Estimated by a model fitted to DFT

Calculations on P63mc GaN(10-10) on Immm K2PtS2(011) with estimated r2SCAN+rVV10 yield a work of separation of 0.63 J/m².
With estimated r2SCAN+rVV10, we obtain for cubic InP (110) on rhombohedral NaTmS2 (10-14) a work of separation of 0.56 J/m².
With estimated r2SCAN+rVV10, we obtain for Pm-3m LaPb3(100) on Pm-3m RuAl(111) a work of separation of 3.18 J/m².
Calculations on tetragonal Ni3P (100) on SiC (110) (F-43m) with estimated r2SCAN+rVV10 (remark: this method failed a lab check: work of separation) yield a work of separation of 3.15 J/m².
With estimated r2SCAN+rVV10, we obtain for cubic Cu (110) on orthorhombic CdUO4 (010) (remark: this method failed a lab check: work of separation) a work of separation of 1.27 J/m².
With estimated r2SCAN+rVV10, we obtain for tetragonal MnPd (110) on hexagonal CdS (10-10) (remark: this method failed a lab check: work of separation) a work of separation of 1.28 J/m².
With estimated r2SCAN+rVV10, we obtain for rhombohedral CaCO3 (10-14) on orthorhombic Sr2Si (001) a work of separation of 0.81 J/m².
Calculations on orthorhombic CaPtO3 (110) on orthorhombic Sr2SnS4 (010) with estimated r2SCAN+rVV10 yield a work of separation of 1.05 J/m².
With estimated r2SCAN+rVV10, we obtain for the Ca (001)/N-terminated Ta2N (0001) interface (remark: this method has passed no lab check, and failed one on pairs that react) a work of separation of 2.48 J/m².
With estimated r2SCAN+rVV10, we obtain for C2/m CuAl(10-1) on P63/mmc Cd(0001) a work of separation of 1.57 J/m².
With estimated r2SCAN+rVV10, we obtain for cubic Ge (100) on cubic Rb2S (111) a work of separation of 0.47 J/m².
Calculations on cubic Cu (111) on cubic Co2MnGa (100) with estimated r2SCAN+rVV10 yield a work of separation of 3.55 J/m².